Estimates for ideal, clean interfaces

- Pnma Sb2S3(101) on Immm LiC(011): ML-estimated r2SCAN+rVV10 work of separation 0.3 J/m²
- cubic TiRu(100) on a tetragonal AgGaSe2(101) substrate: ML-estimated r2SCAN+rVV10 (remark: this method failed a lab check: work of separation) work of separation 2.6 J/m²
- cubic Pt(100) on a cubic ZrIr3(110) substrate: ML-estimated r2SCAN+rVV10 work of separation 5.2 J/m²
- hexagonal Tl(0001) on an orthorhombic FeAs2(101) substrate: ML-estimated r2SCAN+rVV10 (remark: this method failed a lab check: work of separation) work of separation 1.2 J/m²
- monoclinic TiS3(001) on a HfO2(001) (Pbca) substrate: ML-estimated r2SCAN+rVV10 work of separation 0.3 J/m²
- cubic ZrN(100) on a cubic MgPd(110) substrate: ML-estimated r2SCAN+rVV10 work of separation 1.8 J/m²
- tetragonal Zr5Te4(110) on an orthorhombic Pd2B(010) substrate: ML-estimated r2SCAN+rVV10 work of separation 1.8 J/m²
- I4/mcm Ta5Si3(110) on P21/m TaSe3(001): ML-estimated r2SCAN+rVV10 work of separation 2.5 J/m²
- cubic Fe4N(110) on a cubic ScSe(100) substrate: ML-estimated r2SCAN+rVV10 work of separation 2 J/m²
- hexagonal Re(10-11) on a monoclinic Cu6Sn5(110) substrate: ML-estimated r2SCAN+rVV10 work of separation 3.6 J/m²
- tetragonal Bi2O2Se(101) on a tetragonal PtS(110) substrate: ML-estimated r2SCAN+rVV10 work of separation 1.2 J/m²
- cubic MgS(100) on a HfO2(100) (Pca21) substrate: ML-estimated r2SCAN+rVV10 work of separation 1.7 J/m²